Surrogate-model predictions

- orthorhombic ScSi(010) with a hexagonal YGa2(10-11) overlayer: ML-r2SCAN+rVV10 work of separation 1.8 J/m²
- trigonal HfTe2(0001) with an orthorhombic ZrPtGe(001) overlayer: ML-r2SCAN+rVV10 work of separation 1.1 J/m²
- trigonal Co2AlSi2(11-20) with a hexagonal Hf5Si3(10-10) overlayer: ML-r2SCAN+rVV10 work of separation 3.8 J/m²
- β-Ta2N(11-2-1) with a hexagonal WN(0001) overlayer: ML-r2SCAN+rVV10 work of separation 5.6 J/m²
- rhombohedral KLaS2(10-11) with a cubic GeTe(100) overlayer: ML-r2SCAN+rVV10 work of separation 0.5 J/m²
- orthorhombic Cu2GeTe3(010) with a tetragonal ZrSiSe(001) overlayer: ML-r2SCAN+rVV10 work of separation 0.3 J/m²
- P-43m Cu3TaSe4(100) on I4mm Pb2ZrTiO6(110) [perovskite (100)]: ML-r2SCAN+rVV10 work of separation 0.9 J/m²
- hexagonal Mg(0001) with a cubic CoGa(110) overlayer: ML-r2SCAN+rVV10 work of separation 2 J/m²
- CsCl-type VTc(100) with a tetragonal Ta2Se(001) overlayer: ML-r2SCAN+rVV10 work of separation 2 J/m²
- P42/mnm IrO2(110) on C2/m TaTe2(20-1): ML-r2SCAN+rVV10 work of separation 0.9 J/m²
- rhombohedral La2GeI2(0001) with a cubic K2PdCl6(111) overlayer: ML-r2SCAN+rVV10 work of separation 0.2 J/m²
- monoclinic Sr2B2O5(001) with a rhombohedral NdAlO3(11-20) overlayer: ML-r2SCAN+rVV10 work of separation 1.4 J/m²
- Sr(001) on V-ended V2AlC(0001): ML-r2SCAN+rVV10 (remark: this method has passed no lab check, and failed one on pairs that react) work of separation 1.8 J/m²
- Fm-3m ThSe(100) on Pm-3m PrHg(100): ML-r2SCAN+rVV10 work of separation 1.4 J/m²
- rhombohedral Y2C(0001) with a CuAu-type NbIr(100) overlayer: ML-r2SCAN+rVV10 work of separation 3.7 J/m²
- Pnma SrNbO3(100) on Pnma La2TiO5(001): ML-r2SCAN+rVV10 (remark: this method failed a lab check: work of separation) work of separation 1.9 J/m²